Rough figures, taken from calculations and perturbed at random

bixbyite indium sesquioxide, Zn replacing In adjacent to Zr replacing In by approximate HSE06 (remark: the host may rearrange around Zn_In(+1)) => E_bind (positive if bound) for Zn(In)• + Zr(In)• -> (Zn(In)–Zr(In))•• -0.32 eV
anatase titania, F(i) diffusion, charge state -1 by approximate r2SCAN => three-dimensional migration energy 0.36 eV
ordered Hf0.5Zr0.5O2 (Pc), La replacing Zr adjacent to Y replacing Zr, an ordered alloy by approximate HSE06 (remark: the host may rearrange around La_Zr–Y_Zr(+2); the host may rearrange around La_Zr–Y_Zr(+1)) => charge-state transition level (+2/+1) referenced to the VBM 0.05 eV
α-quartz germanium oxide (P3_121), N replacing O adjacent to a H interstitial by approximate HSE06 => E_bind (positive if bound) for N(O)• + H(i)• -> (N(O)–H(i))•• -0.94 eV
wurtzite GaN (P63mc), Cd on Ga's site next to In on Ga's site by approximate HSE06 => E_bind (positive if bound) for Cd(Ga)• + In(Ga)× -> (Cd(Ga)–In(Ga))• -0.21 eV
Si (elemental silicon), substitutional Sn adjacent to a C interstitial by approximate HSE06 => E_bind (positive if bound) for Sn(Si)× + C(i)• -> (Sn(Si)–C(i))• 0.9 eV
bulk 2H-molybdenum(IV) sulfide, Br(i) diffusion, charge state +1 by approximate HSE06 (remark: The test that the top is a first-order saddle didn't settle) => barrier to migration along the (0 0 1) plane 0.33 eV
h-BN (P63/mmc), Al on B's site next to N on B's site by approximate HSE06 => charge-state transition level (+2/+1) referenced to the VBM 0.48 eV